Task: estimate the ML-HSE06 result for NdSiTe (space group P4/nmm, tetragonal) (remark: 4f levels left out).
Answer: predicted electronic band gap 0.00 eV

Q: What does ML-HSE06 give for Lu3ScSb3PO16 (space group I-4, tetragonal)?
A: The predicted electronic band gap is 4.76 eV.

Q: What does ML-HSE06 give for Rb2Ba(O2)2 (space group C2/m)?
A: The predicted electronic band gap is 3.82 eV.

Q: What does ML-HSE06 give for Gd2Te4SO14 (space group P-1)?
A: The predicted electronic band gap is 4.90 eV.

Q: What does ML-HSE06 give for Bi3HfSbSe9 (space group P2_1, monoclinic)?
A: The predicted electronic band gap is 0.99 eV.

Q: What does ML-HSE06 give for Ca12Ti11H2O33 (space group R-3c, rhombohedral)?
A: The predicted electronic band gap is 3.58 eV.

Task: estimate the ML-HSE06 result for lithium silver indium selenide (LiAgInSe3) (space group P3_121, trigonal).
Answer: predicted electronic band gap 0.00 eV

Task: estimate the ML-HSE06 result for PHSO (space group P212121).
Answer: predicted electronic band gap 4.72 eV

Q: What does ML-HSE06+D3 give for CdC2Se2O6F6 (space group R-3, rhombohedral)?
A: The predicted electronic band gap is 6.04 eV.

Task: estimate the ML-HSE06 result for calcium lanthanum cobalt nitride (CaLaCoN2) (space group Pnma, orthorhombic).
Answer: predicted electronic band gap 1.30 eV

Q: What does ML-DD-r2SCANH with spin-orbit coupling give for BaP2O6 (space group C222, orthorhombic)?
A: The predicted electronic band gap is 9.83 eV.

Q: What does ML-HSE06 give for Ba3BeAs2NO12 (space group Amm2, orthorhombic)?
A: The predicted electronic band gap is 3.48 eV.

Q: What does ML-HSE06 give for CdGa2Se2 (space group R-3m)?
A: The predicted electronic band gap is 0.70 eV.

Task: estimate the ML-HSE06 result for GeBiTe (space group Pmc2_1, orthorhombic).
Answer: predicted electronic band gap 0.09 eV

Q: What does ML-HSE06 give for Y2Ta2Nb2V4Se12O5 (space group P-1, triclinic)?
A: The predicted electronic band gap is 1.13 eV.

Q: What does ML-HSE06 give for barium yttrium bismuth oxide (Ba2YBiO6) (space group R-3, rhombohedral)?
A: The predicted electronic band gap is 3.83 eV.

Q: What does ML-HSE06 give for Ga2Se2S (space group Cc)?
A: The predicted electronic band gap is 2.51 eV.

Task: estimate the ML-DD-RSH-CAM with spin-orbit coupling result for Lu2MoAs2O11 (space group P2_1, monoclinic).
Answer: predicted electronic band gap 6.55 eV

Q: What does ML-G0W0 with spin-orbit coupling give for C16H12FeN8 (space group C2/c)?
A: The predicted electronic band gap is 3.40 eV.

Task: estimate the ML-evGW0 result for TaOBr2F (space group P2_1, monoclinic).
Answer: predicted electronic band gap 4.97 eV

Q: What does ML-GW (G0W0 from r2SCAN) give for NaMgInNiF4 (space group P-1, triclinic)?
A: The predicted electronic band gap is 2.21 eV.

Q: What does ML-HSE06 give for WN (space group Pnma)?
A: The predicted electronic band gap is 0.00 eV.

Q: What does ML-HSE06 give for La4Lu9Hf3Bi2Te18 (space group Pm-3m, cubic)?
A: The predicted electronic band gap is 0.00 eV.

Q: What does ML-HSE06 give for Ba2SnO2Se2 (space group I4/mmm, tetragonal)?
A: The predicted electronic band gap is 0.97 eV.

Task: estimate the ML-DD-r2SCANH result for CaZnAlAsN4 (space group P3_1, trigonal).
Answer: predicted electronic band gap 4.38 eV

Task: estimate the ML-HSE06 result for nickel titanium sulfide (Ni2TiS4) (space group Imma, orthorhombic).
Answer: predicted electronic band gap 0.00 eV

Task: estimate the ML-GW (G0W0 from HSE06) result for BaCuAg5SbClF2 (space group R3m).
Answer: predicted electronic band gap 0.29 eV

Q: What does ML-GW (G0W0 from r2SCAN) give for Sb2Te2S (space group R3m)?
A: The predicted electronic band gap is 0.69 eV.

Task: estimate the ML-HSE06 result for Ra3In2(AsO4)4 (space group P2_1/c, monoclinic).
Answer: predicted electronic band gap 4.67 eV

Q: What does ML-HSE06 give for intermetallic YMgSc6Pt9 (space group R-3m, rhombohedral)?
A: The predicted electronic band gap is 0.00 eV.

Q: What does ML-HSE06 give for yttrium ruthenium antimonide (Y3RuSb4) (space group P4/nmm, tetragonal)?
A: The predicted electronic band gap is 0.00 eV.

Task: estimate the ML-HSE06 result for K3Gd(PO4)2 (space group P2_1/m, monoclinic).
Answer: predicted electronic band gap 6.80 eV